Rough figures, taken from calculations and perturbed at random.

The metastable ε(2+/+) − E_v obtained with approximate PBE0 for the C–Ta complex (C_O–Ta_Hf) in monoclinic hafnia is about 2.7 eV.
The approximate DFT (r2SCAN) number for the metastable ε(3+/2+) − E_v of the C–Y complex (C_O–Y_Hf) in monoclinic ordered Hf0.5Zr0.5O2 (Pc, ordered alloy phase) (remark: the host may rearrange around C_O–Y_Hf(+3)) is 2.04 eV.
Approximate DFT (r2SCAN) metastable ε(2-/3-) − E_v for Ge on Zr's site next to interstitial O in monoclinic ZrO2 (P21/c): 3.8 eV.
The metastable ε(+/0) − E_v for Al on Ti's site next to N on O's site in anatase TiO2 (I41/amd) (remark: the host may rearrange around Al_Ti–N_O(0)), according to approximate DFT (r2SCAN), is 2.25 eV.
Modelling Be on Al's site next to C on N's site in wurtzite AlN (P63mc) (remark: Be_Al–C_N(+4) may not be converged) with approximate DFT (r2SCAN), one finds that the metastable ε(4+/3+) − E_v is 0.0 eV.
